Estimates, from a fitted model

Columns: ML-estimated band-gap energy [eV]; ML-estimated melting point [kelvins]
Rb0.5K1.5ZnI4: 4.1, 693
CsZnI3 (No. 194): 3.9, 704
Dy3YS6: 2.3, 1868
Rb2ZnSb(SeH)Se3: 2.2, 797
MnBeTeF: 2.1, 1296
Al0.87In0.13N: 4.7, 2344
Ba1.84Sr0.16EuCl7: 3.5, 1065
Cs3Be2F7: 9.5, 796
Dy0.04As0.96I3: 2.4, 407
CdP0.95Cu0.05Se3: 2.2, 990
Si0.1Ge0.9Te (Fm-3m): 0.58, 852
LiGa2NaSe4 (No. 122): 3.1, 1028
SiCu0.2Ge0.8: 0.72, 847
Ho0.8Lu0.2VO4: 3.7, 2024
Nd2ZnSb2Cl2O8: 3.6, 1643
GaN0.9997C0.0003: 3.4, 2453
CoP2.85B0.15: 0.44, 1515
Cu0.03Ta0.4Nb0.6O2: 0.41, 2045
BaTa2P2O11: 4.0, 1763
K3LaBi2: 0.32, 1110
La3Bi0.7Sb0.3Pb0.5S7: 1.7, 1552
tin sesquiselenide (Sn2Se3): 0.78, 931
Sr(GaH4)2: 5.4, 468
ZnRh2Se4: 1.0, 1437